ML-r2SCAN+rVV10 predicts that ZrAsTe [Immm] has a bulk modulus B of 87 GPa.

ML-DFT-r2SCAN gives orthorhombic Sc5Ag2Si8 [Imm2] an estimated VBM–CBM gap of 0.00 eV.

ML-DFT-HSE06 predicts that the indium vacancy (VIn) in monoclinic BaIn2Se4 [P21/c] (remark: further charges may be stable) has a transition level ε(1+/0) measured from the VBM of 0.82 eV.

ML-HSE06+SOC gives the Al0.5625Ga0.4375N–Mg0.1875Zn0.8125O heterointerface, strained to ZnO (0001) (remark: this method failed a lab check) an Ev(Al0.5625Ga0.4375N) - Ev(Mg0.1875Zn0.8125O) of -0.13 eV.

ML-r2SCAN with HSE06 band edges predicts that Hf5Sn3 on Cd2SeTe(110) (remark: this method failed a lab check) has a ΦBn of -0.31 eV.

ML-r2SCAN+rVV10 predicts that the (111) surface plane of monoclinic Mg4Cd3Te7S2 [P2/m] has a γ_surf of 0.37 J/m^2.

ML-DFT-r2SCAN predicts that melt-quenched amorphous Fe47Ni39Bi14 (remark: a learned potential made the glass) has a dens. of 9.07 g/cm³.

an ML model of the study of a defect (r2SCAN, against HSE06's band edges) predicts that a hydrogen interstitial defect (H_i) in tetragonal ZnNiO2 [P41212] (remark: further charges may be stable) has a mid-gap defect formation energy in the most favourable chemical-potential limit of 1.10 eV.

ML-DFT-r2SCAN gives cubic W13Co3 [Pm-3m] a shear modulus of 139 GPa.

an ML model of a learned potential predicts that glassy Sb29Te29Si18S14Ge10 has a dens. of 4.63 g/cm³.

ML-r2SCAN with HSE06 band edges gives CaSi on AlGaN2(000-1) (remark: this method failed a lab check) a ΦBn of 2.14 eV.

ML-RPBE gives the (112) surface plane of cubic terbium monosulfide [Fm-3m] an adsorption energy of atomic nitrogen at the GGA-RPBE level of 0.52 eV.

an ML model of a dielectric-dependent hybrid+SOC gives the PbTiO3–SrZrO3 heterointerface, strained to SrTiO3 (001) (remark: this method failed a lab check) an Ec(SrZrO3) - Ec(PbTiO3) of 1.97 eV.

ML-r2SCAN+rVV10 with HSE06 band edges gives the orthorhombic Si2N2O(100)/orthorhombic CaSc2O4(101) heterojunction an Ev(Si2N2O) - Ev(CaSc2O4) of 0.03 eV.

ML-DFT-r2SCAN gives the (100) surface plane of monoclinic MgBS3 [P21/c] a valence band maximum below the vacuum level of 6.15 eV.

ML-r2SCAN on a learned potential's paths predicts that Zn migration by the vacancy mechanism in Sr2Zn3 [Immm] (path: the easiest) has an Em of 0.69 eV.

ML-r2SCAN+rVV10 gives 1L-ZrS2 supported on Sn(100) a rigid work of separation of 0.47 J/m^2.

ML-r2SCAN+rVV10 gives the (311) surface plane of monoclinic Zr5W2 [C2/c] a work function φ of 3.74 eV.

ML-r2SCAN+rVV10 predicts that glassy P2O5-SiO2-TiO2 (molar ratio 24.2:42.2:33.5) (remark: a learned potential made the glass) has an E-modulus of 62 GPa.

ML-r2SCAN+rVV10 predicts that glassy ZnO-SiO2-WO3 (molar ratio 49:37:14) (remark: a learned potential made the glass) has an E-modulus of 65 GPa.

ML-DFT-HSE06 gives triclinic N15H13FO2 [P-1] an estimated VBM–CBM gap of 3.54 eV.

ML-DFT-r2SCAN gives tetragonal BaMgGe [P4/nmm] a bare plasma frequency ωpl of 0.83 eV.

ML-r2SCAN with HSE06's shift gives glassy Se49Hf30Ge21 (remark: a learned potential made the glass; this method failed a lab check) an estimated Eg (Tauc) of 1.90 eV.

ML-DFT-HSE06 predicts that triclinic K10Bi4PtAu [P-1] has a high-frequency dielectric constant of 7.55.